Values estimated by a neural network for known or invented materials (not first-principles results).

ML-HSE06 hybrid DFT predicts that TiSbO₄ [Cmmm] has an estimated VBM–CBM gap of 0.00 eV.
ML-HSE06 hybrid DFT predicts that RbNaLa2Th5Sb8 [P-1] has an estimated VBM–CBM gap of 0.00 eV.
ML-HSE06 hybrid DFT gives LiCuIn2Te4 [I-42m] an estimated VBM–CBM gap of 1.31 eV.
ML-HSE06 hybrid DFT predicts that Fr₂K₂Rb₂Ca₃In₂P₆ [P1̄] has an estimated VBM–CBM gap of 1.79 eV.
ML-PBE0 gives MgZr(ScO₃)₂ [R3] an estimated VBM–CBM gap of 7.10 eV.
ML-QSGW gives Ag₁₅CuB₁₆O₃₂ [P1] an estimated VBM–CBM gap of 4.14 eV.
ML-HSE06 hybrid DFT gives CdPSe₂S [C2/m] an estimated VBM–CBM gap of 2.31 eV.
ML-DD-RSH-CAM with spin-orbit coupling predicts that Sr₂BN₂I [R3̄m] has an estimated VBM–CBM gap of 4.92 eV.
ML-HSE06 hybrid DFT predicts that Mn₃PtO₈ [R3̄m] has an estimated VBM–CBM gap of 2.66 eV.
ML-HSE06 hybrid DFT predicts that BaMnTaN3 [Pnma] has an estimated VBM–CBM gap of 2.05 eV.
ML-evGW0 gives HfP13C12H9 [P1] an estimated VBM–CBM gap of 2.93 eV.
ML-HSE06 hybrid DFT gives NaCrTiO₄ [P4₃22] an estimated VBM–CBM gap of 3.97 eV.
ML-HSE06 hybrid DFT gives Rb₂Sr(CO₃)₂ [R3̄m] an estimated VBM–CBM gap of 5.73 eV.
ML-HSE06 hybrid DFT predicts that Al₁₂B₂As₉P₅ [P4̄m2] has an estimated VBM–CBM gap of 1.47 eV.
ML-HSE06 hybrid DFT gives CrSnF₅ [Fm3̄m] an estimated VBM–CBM gap of 3.93 eV.
ML-DD-r2SCANH with spin-orbit coupling predicts that Tb₃Lu₂CuSiSe₁₀ [P2] (remark: 4f levels left out) has an estimated VBM–CBM gap of 2.27 eV.
ML-HSE06 hybrid DFT gives Sr₂TeCl₂ [P3̄m1] an estimated VBM–CBM gap of 3.68 eV.
ML-GW (G0W0@r2SCAN) gives double perovskite Ba₂ZnMoO₆ an estimated VBM–CBM gap of 3.83 eV.
ML-HSE06 hybrid DFT gives Ca₂Nb₂CuAuN₃ [P2₁/m] an estimated VBM–CBM gap of 0.00 eV.
ML-HSE06 hybrid DFT predicts that Ti4NiN2 [R-3m] has an estimated VBM–CBM gap of 0.00 eV.
ML-HSE06 hybrid DFT predicts that CdTiGe2O7 [P4bm] has an estimated VBM–CBM gap of 4.64 eV.
ML-HSE06 hybrid DFT gives Sr2MgReO6 [I4/m] an estimated VBM–CBM gap of 0.88 eV.
ML-HSE06 hybrid DFT predicts that Bi₃AsTe₃ [Pm] has an estimated VBM–CBM gap of 0.25 eV.
ML-HSE06 hybrid DFT predicts that MnWF₆ [Pmma] has an estimated VBM–CBM gap of 2.40 eV.